Formula	Symmetry	Functional	Interband imaginary permittivity ε″ at 0.5 eV
Mg7Cu8Pd6Rh7Au12	F-43m, no. 216	ML-DFT-r2SCAN	98
Zn2Pd3B2	Pbam, no. 55	ML-DFT-r2SCAN	57
YCu9Si3Ru	P63/mmc, no. 194	ML-DFT-r2SCAN	81
BaOsIrB2	I-4m2, no. 119	ML-DFT-r2SCAN	7.4
BaLa3Se4	P4/nbm, no. 125	ML-r2SCAN+rVV10	15.5
K4Sr4Ca5Te8S2	Fm-3m, no. 225	ML-r2SCAN+rVV10	1.36
TiFe5Zn4	P4/mmm, no. 123	ML-DFT-r2SCAN	69
BaNiRuSi2	I-4m2, no. 119	ML-DFT-r2SCAN	24.3
LuZr3Ti12	P1, no. 1	ML-DFT-r2SCAN	78
Mg2RhIrSn4	Amm2, no. 38	ML-DFT-r2SCAN	40.2
BaRh6InSb3	P-6m2, no. 187	ML-DFT-r2SCAN	40.1
Mg2Pt4Cu3	C2/m	ML-DFT-r2SCAN	66
TiNb2Sb	Ama2	ML-DFT-r2SCAN	79
Mg8Nb12ZnIn3	P4/mmm, no. 123	ML-DFT-r2SCAN	70
Mg3Rh2Mn9	Immm, no. 71	ML-DFT-r2SCAN	60
Zr7TiSn16	R-3m	ML-DFT-r2SCAN	62
NbCPtAl	F-43m	ML-DFT-r2SCAN	44.2
Ba2CaPd2	Immm, no. 71	ML-DFT-r2SCAN	34.7
Ba10Bi4O3	I4/mmm, no. 139	ML-r2SCAN+rVV10	21.1
Y3Ti2Al3	Immm	ML-DFT-r2SCAN	36.2
CaLaGa2Sc2	P-3m1, no. 164	ML-DFT-r2SCAN	31.6
Sr2SnGeC	P21/m, no. 11	ML-r2SCAN+rVV10	2.53
Ca4ZnSc3N6	Pmma, no. 51	ML-DFT-r2SCAN	3.92
Rh2CuAl	Pmma, no. 51	ML-DFT-r2SCAN	65
Lu2Zr2Sc3Al3In3Ag3	P-3m1, no. 164	ML-DFT-r2SCAN	56
Ca2Y2Al5Ga2Pt4	P-4m2, no. 115	ML-DFT-r2SCAN	72
Ba6NiFe2Pt	Cm, no. 8	ML-DFT-r2SCAN	38.0
Ba2Pt3CuSi4	P-4m2, no. 115	ML-DFT-r2SCAN	64
LaPtBi	P63/mmc, no. 194	ML-r2SCAN+rVV10	16.4
BaSrMg	P-6m2	ML-DFT-r2SCAN	60
Ti8Pt2In	C2/m, no. 12	ML-DFT-r2SCAN	65
Fe5SiBiPd8	P31m, no. 157	ML-DFT-r2SCAN	76